| Formula | Space group | Functional | Remark | Result |
|---|---|---|---|---|
| Ta/6H-SiC(000-1) Schottky contact | - | ML-DFT (r2SCAN) | - | interfacial energy 0.89 J/m^2 |
| Na2CoSbAsS5 | P-1 | ML-DFT (r2SCAN) | - | heat of formation -0.65 eV per atom |
| MgRh/AlP(110) Schottky contact | - | ML-DFT (r2SCAN) | - | interfacial energy 0.21 J/m^2 |
| Pmmn CuTe(001) on Fm-3m CaF2(110), fit 2 | - | ML-r2SCAN+rVV10 | this method failed a lab check | work of separation W_sep 0.26 J/m^2 |